Y$_2$PdPt in Amm2, #38 by ML-DFT (r2SCAN) → volumetric mass density 9.02 g/cm3
MgHgZn$_2$Se$_4$ in I$\bar{4}$2m, #121 by ML-DFT (r2SCAN) → volumetric mass density 5.55 g/cm3
ScCr(BO$_3$)$_2$ in R$\bar{3}$, #148 by ML-DFT (PBEsol) → volumetric mass density 3.84 g/cm3
ZrScAlFe5Rh in Pmn21 by ML-BEEF-vdW → volumetric mass density 7.21 g/cm3